Properties predicted by machine learning (not first-principles results):

ML-HSE06 gives a (0001)-oriented surface of rhombohedral Cl4MnZn in R-3m (from the bulk band edges) an ionization potential (IP) of 7.96 eV.
ML-r²SCAN predicts that a (010)-oriented surface of monoclinic Ca2MoO12Si4 in P21/m (from the bulk band edges) has an ionization potential (IP) of 5.28 eV.
ML-r²SCAN predicts that a (10-10)-oriented surface of hexagonal Be2Na3P3Zn in P-62m (from the bulk band edges) has an ionization potential (IP) of 3.16 eV.
ML-HSE06 gives a (0001)-oriented surface of trigonal As2Hg2Sr in P-3m1 (from the bulk band edges) an ionization potential (IP) of 4.68 eV.
ML-r2SCAN+rVV10 predicts that a (01-18)-oriented surface of rhombohedral ordered GeSe0.8S0.2 in R3m (from the bulk band edges) has an ionization potential (IP) of 4.67 eV.
ML-HSE06 predicts that a (100)-oriented surface of orthorhombic GeS4Sr2 in Ama2 (from the bulk band edges) has an ionization potential (IP) of 5.58 eV.
ML-HSE06 predicts that a (31-1)-oriented surface of monoclinic K2NaNpSe4 in P2/m (from the bulk band edges) has an ionization potential (IP) of 4.98 eV.
ML-HSE06 predicts that a (0001)-oriented surface of rhombohedral BST50 in R3m (from the bulk band edges) has an ionization potential (IP) of 4.86 eV.
ML-r²SCAN predicts that a (0001)-oriented surface of trigonal Al2B2O7Sr in P312 (from the bulk band edges) has an ionization potential (IP) of 4.65 eV.
ML-HSE06 gives a (010)-oriented surface of triclinic CoO3V in P-1 (from the bulk band edges) an ionization potential (IP) of 6.56 eV.
ML-HSE06 gives a (100)-oriented surface of orthorhombic BPSe4 in I222 (from the bulk band edges) an ionization potential (IP) of 5.96 eV.
ML-r2SCAN+rVV10 gives a (001)-oriented surface of tetragonal Al2S2Se in I41md (from the bulk band edges) an ionization potential (IP) of 6.25 eV.
ML-HSE06 gives the (011) surface of Mg9Ge5 in I212121 (from the bulk band edges) an ionization potential (IP) of 3.80 eV.
ML-HSE06 gives a (101)-oriented surface of tetragonal palladium(II) selenide in P42/mmc (from the bulk band edges) an ionization potential (IP) of 6.05 eV.
ML-r²SCAN predicts that a (010)-oriented surface of monoclinic P5Sc in P21/m (from the bulk band edges) has an ionization potential (IP) of 5.21 eV.
ML-HSE06 predicts that a (100)-oriented surface of monoclinic calcium pyrotantalate in Pm (from the bulk band edges) has an ionization potential (IP) of 6.79 eV.